{"compound": "amorphous Si0.6Mg0.4OxNy (N/(N+O) = 0.19)", "method": "ML-r²SCAN+rVV10", "remark": "a learned potential made the glass", "ρ [g/cm^3]": 2.78}
{"compound": "Rh(100)/WSSe monolayer (Se side down) contact", "method": "ML-r²SCAN+rVV10", "rigid work of separation [J/m²]": 1.38}
{"compound": "LiAl4MoO8", "space_group": "P2_1", "method": "ML-r²SCAN+U", "formation enthalpy [eV atom⁻¹]": -3.01}
{"compound": "amorphous Ti0.7La0.3O1.85", "method": "ML-r²SCAN+rVV10", "remark": "a learned potential made the glass", "Young's modulus (Y) [GPa]": 106}